Approximate values from a learned model for known or invented materials (not simulated directly).

Crystal & Symmetry & Functional & Result \\
\hline
Ta₆VFe & I4/mmm & ML-DFT-r2SCAN & free-carrier plasma frequency 4.47 eV \\
HfSc₆Ga₅Pd₅Au₇ & Immm & ML-DFT-r2SCAN & free-carrier plasma frequency 3.37 eV \\
DyNiAl₂ & Cmcm & ML-DFT-r2SCAN & free-carrier plasma frequency 3.93 eV \\
Cu₂Pd₃Al₄Si & P3̄m1 & ML-DFT-r2SCAN & free-carrier plasma frequency 6.07 eV \\
Ba₄Y₃Zn₂₄PdRh₂ & P3̄m1 & ML-DFT-r2SCAN & free-carrier plasma frequency 3.01 eV \\
SrMg₂GaAg & I4mm & ML-DFT-r2SCAN & free-carrier plasma frequency 5.47 eV \\
Ta₂CoB₃ & P6/mmm & ML-DFT-r2SCAN & free-carrier plasma frequency 3.19 eV \\
VNi₆Pt & P6̄m2 & ML-DFT-r2SCAN & free-carrier plasma frequency 3.08 eV \\
Ba₁₀Nb₆Au₄N₁₀O₁₅ & P4/mmm & ML-DFT-r2SCAN & free-carrier plasma frequency 2.26 eV \\
Ba₆Sr₂Ir & Immm & ML-DFT-r2SCAN & free-carrier plasma frequency 1.52 eV \\
ZnRh₂Pt₈ & C2/m & ML-DFT-r2SCAN & free-carrier plasma frequency 3.68 eV \\
Ca2Al4SnSb3 & P-4m2 & ML-DFT-r2SCAN & free-carrier plasma frequency 4.92 eV \\
ordered Y₄Zr₀.₅Ti₀.₅Zn₅ & Cmc2₁ & ML-DFT-r2SCAN & free-carrier plasma frequency 2.05 eV \\
ordered Ba₀.₅Ca₀.₅AgIn₂ & P3̄1m & ML-DFT-r2SCAN & free-carrier plasma frequency 4.02 eV \\
Mg₁₂Ag₇Sn₂Bi₂ & Ama2 & ML-DFT-r2SCAN & free-carrier plasma frequency 3.86 eV \\
GdPd2Ge2 & I4/mmm & ML-r2SCAN, from the Fermi surface & average plasma frequency 5.03 eV \\
Ni₅ZnTe & P4/mmm & ML-DFT-r2SCAN & free-carrier plasma frequency 2.42 eV \\
BaAuSe₃ & P2₁/m & ML-r2SCAN+rVV10 & free-carrier plasma frequency 2.74 eV \\
Zr₄Mo₅ & C2/m & ML-DFT-r2SCAN & free-carrier plasma frequency 4.04 eV \\
Ti₂As₃Se & P4mm & ML-r2SCAN, from the Fermi surface & average plasma frequency 4.00 eV \\
Y₅Co₁₉P₁₂ & P6̄2m & ML-DFT-r2SCAN & free-carrier plasma frequency 1.45 eV \\
Mg₅Ta₅Zn₅Cu₂Ir₃ & I4̄m2 & ML-DFT-r2SCAN & free-carrier plasma frequency 1.68 eV \\
Sm₂Zn₁₇ & R3̄m & ML-DFT-r2SCAN & free-carrier plasma frequency 4.27 eV \\
CoRu₅Al₆ & Immm & ML-DFT-r2SCAN & free-carrier plasma frequency 4.99 eV \\